crystal  space group  functional  remark  highest zone-center phonon [cm-1]
Ca3AgSbO6  R-3c  ML-DFT (r2SCAN)  without LO-TO splitting  680
Au2SrS2  I41/amd  ML-DFT (r2SCAN)  without LO-TO splitting  356
Sb2OSe2  C2/m  ML-hybrid DFT (HSE06)  without LO-TO splitting  629
Sc7YbSr8Na8O24  P-4  ML-DFT (r2SCAN)  without LO-TO splitting  635